Properties predicted by machine learning

formula	symmetry	system	theory	energy cost of swapping two nearby atoms [eV]
Pd5Te4	P21/c	Pd and Te on each other's sites, charge: 0	ML-r2SCAN meta-GGA	2.08